Surrogate-model predictions

When CuZn (110)/anatase-type titanium dioxide (001) is calculated with ML-estimated r2SCAN+rVV10 (remark: this method failed a lab check: a work of adhesion's change between two substrates), the separation work is 0.83 J m⁻². We ran ML-estimated r2SCAN+rVV10 on a Pu2C3-type yttrium sesquicarbide (110)/tetragonal lanthanum copper oxysulfide (102) stack (remark: this method failed a lab check: work of separation) and found that its ideal work of separation (W$_{sep}$) is 1.51 J m⁻². We ran ML-estimated r2SCAN+rVV10 on a rhombohedral PtTe (0001)/tetragonal dititanium nitride (110) stack and found that its ideal work of separation (W$_{sep}$) is 2.64 J m⁻². When a cubic copper(I) iodide (110)/tetragonal Na$_{2}$HgO$_{2}$ (110) stack is calculated with ML-estimated r2SCAN+rVV10, the ideal work of separation (W$_{sep}$) is 0.19 J m⁻². We ran ML-estimated r2SCAN+rVV10 on P6/mmm YCo5(10-10) on Cmcm NbB(001) and found that its ideal work of separation (W$_{sep}$) is 4.99 J m⁻². When a cubic lanthanum dihydride (110)/cubic Ca$_{3}$SnO (110) stack is calculated with ML-estimated r2SCAN+rVV10 (remark: this method failed a lab check: work of separation), the ideal work of separation (W$_{sep}$) is 1.26 J m⁻². When Im-3 CoSb3(110) on F-43m CdTe(110) is calculated with ML-estimated r2SCAN+rVV10, the ideal work of separation (W$_{sep}$) is 0.85 J m⁻². When Pm-3m PdCu3(110) on P63/m PrBr3(10-11) is calculated with ML-estimated r2SCAN+rVV10 (remark: this method failed a lab check: work of separation), the ideal work of separation (W$_{sep}$) is 0.74 J m⁻². We ran ML-estimated r2SCAN+rVV10 on cobalt (0001)/zinc blende-type boron nitride (110) (remark: this method failed its lab check) and found that its separation work is 2.11 J m⁻². When lead (001)/ε-TaN-type tantalum nitride (11$\bar{2}$0) is calculated with ML-estimated r2SCAN+rVV10 (remark: this method has passed no lab check, and failed one on pairs that react), the separation work is 0.77 J m⁻². When a rhombohedral molybdenum diboride (10$\bar{1}$4)/tetragonal tin (110) stack is calculated with ML-estimated r2SCAN+rVV10, the ideal work of separation (W$_{sep}$) is 2 J m⁻². We ran ML-estimated r2SCAN+rVV10 on a body-centered cubic molybdenum (111)/cubic gallium arsenide (111)B stack (remark: this method failed a lab check: work of separation) and found that its ideal work of separation (W$_{sep}$) is 3.26 J m⁻².